Within ML-r2SCAN, Pt2Pd2Zn7 [No. 12] is found to have a ratio of bulk modulus to shear modulus of 3.29.
Within ML-r2SCAN, BaNa2Mn3Cr2O14 [P-1] is found to have a ratio of bulk modulus to shear modulus of 1.76.
Rb2NaAu7 [No. 65] was studied in ML-r2SCAN, where its ratio of bulk modulus to shear modulus equals 2.91.
MgNb2Ga5Ag4Pt2Rh2 [No. 160] was studied in ML-r2SCAN, where its ratio of bulk modulus to shear modulus equals 3.25.
Within ML-r2SCAN, Hf6Ru5 [Pmma] is found to have a ratio of bulk modulus to shear modulus of 2.05.
ZrUSi [No. 139] was studied in ML-r2SCAN, where its ratio of bulk modulus to shear modulus equals 1.89.
CrTi2Ag6 [No. 12] was studied in ML-r2SCAN+rVV10, where its ratio of bulk modulus to shear modulus equals 3.00.
Li4CaCu2Si3Ag2 [No. 81] was studied in ML-r2SCAN, where its ratio of bulk modulus to shear modulus equals 1.64.
Within ML-r2SCAN, CsCl-type GdCu is found to have a ratio of bulk modulus to shear modulus of 2.19.
Within ML-r2SCAN, Sn2Zr2Pd [No. 12] is found to have a ratio of bulk modulus to shear modulus of 2.59.
lithium calcium phosphate (LiCaPO4) [No. 169] was studied in ML-r2SCAN, where its ratio of bulk modulus to shear modulus equals 1.79.
Within ML-r2SCAN, Ir2VAg [P4/mmm] is found to have a ratio of bulk modulus to shear modulus of 2.31.
Within ML-r2SCAN, In5Ga6 [No. 12] is found to have a ratio of bulk modulus to shear modulus of 4.39.
Within ML-r2SCAN, Pd3In [No. 82] is found to have a ratio of bulk modulus to shear modulus of 3.77.
Within ML-r2SCAN, Ba2MnIr3N12 [No. 166] is found to have a ratio of bulk modulus to shear modulus of 1.95.
Within ML-r2SCAN, TaPt9Al2 [No. 123] is found to have a ratio of bulk modulus to shear modulus of 2.53.
Within ML-r2SCAN, Ti3NbNi2 [No. 164] is found to have a ratio of bulk modulus to shear modulus of 3.22.
Within ML-r2SCAN, Ta6Mn3Ir5Pt2 [No. 47] is found to have a ratio of bulk modulus to shear modulus of 2.20.
Within ML-r2SCAN, Ga12Fe8TcPt6 [No. 6] is found to have a ratio of bulk modulus to shear modulus of 2.95.
Within ML-r2SCAN, Sc2Ge [No. 129] is found to have a ratio of bulk modulus to shear modulus of 1.44.
Within ML-r2SCAN, Ca2Al4CuSb3 [P-4m2] is found to have a ratio of bulk modulus to shear modulus of 3.32.
Within ML-r2SCAN+U, KMo3O6(BO4)2 [No. 11] is found to have a ratio of bulk modulus to shear modulus of 1.99.
Within ML-r2SCAN+rVV10, EuNb2S3O3 [No. 12] is found to have a ratio of bulk modulus to shear modulus of 2.08.
Within ML-r2SCAN, Y4Si6SbAsPd8 [Pm] is found to have a ratio of bulk modulus to shear modulus of 2.72.
Sr2GeF8 [C2/m] was studied in ML-r2SCAN, where its ratio of bulk modulus to shear modulus equals 2.89.
Y8Ge3SbTe4 [No. 166] was studied in ML-r2SCAN+rVV10, where its ratio of bulk modulus to shear modulus equals 1.51.
Within ML-r2SCAN+U, Mg2Ni3O8 [No. 160] is found to have a ratio of bulk modulus to shear modulus of 2.29.
Sr2Mn2OTe2H2 [I4/mmm] was studied in ML-r2SCAN, where its ratio of bulk modulus to shear modulus equals 1.59.
YAlF6 [No. 225] was studied in ML-r2SCAN, where its ratio of bulk modulus to shear modulus equals 2.23.
Within ML-r2SCAN, Sr9Ca2In6P12Pd12 [P-3m1] is found to have a ratio of bulk modulus to shear modulus of 2.10.
RbCdAu3(CN)6 [No. 149] was studied in ML-r2SCAN, where its ratio of bulk modulus to shear modulus equals 3.20.
HfNb2S2 [No. 107] was studied in ML-r2SCAN, where its ratio of bulk modulus to shear modulus equals 1.81.